Estimates for ideal, clean interfaces

| crystal | functional | remark | work of separation [J m⁻²] |
|---|---|---|---|
| hcp Os(0001) on a cubic InAs(110) substrate | ML-r²SCAN+rVV10 | this method failed a lab check: work of separation | 2.44 |
| bcc Cr(100) on an orthorhombic V₃B₄(001) substrate | ML-r²SCAN+rVV10 | - | 6.37 |
| I4/m Ti4O5(101) on F-43m SiC(110) | ML-r²SCAN+rVV10 | this method failed a lab check: work of separation | 3.85 |
| Fm-3m Ni(110) on Pm-3n Nb3Te(111) | ML-r²SCAN+rVV10 | - | 4.17 |
| α-MoGe₂(100) on a γ′-Cu₃Al(021) substrate | ML-r²SCAN+rVV10 | - | 2.84 |
| rhombohedral CuRhO₂(011̄2) on a cubic NaBr(100) substrate | ML-r²SCAN+rVV10 | - | 0.62 |
| WC-type MoP(101̄1) on a rhombohedral SmSI(0001) substrate | ML-r²SCAN+rVV10 | this method failed a lab check: work of separation | 0.61 |
| Os(0001)/ZrO₂(001) (baddeleyite type) interface | ML-r²SCAN+rVV10 | this method failed a lab check: a work of adhesion's change between two substrates | 1.66 |
| hcp Lu(0001) on a cubic Ti₂C(110) substrate | ML-r²SCAN+rVV10 | - | 3.73 |
| Fm-3m Mg2Si(111) on R-3m TlSbTe2(0001) | ML-r²SCAN+rVV10 | - | 0.54 |
| orthorhombic NiSi(001) on a cubic NbC(100) substrate | ML-r²SCAN+rVV10 | - | 2.33 |
| hexagonal TaS₂(0001) on a trigonal CaI₂(0001) substrate | ML-r²SCAN+rVV10 | this method failed a lab check: work of separation | 0.21 |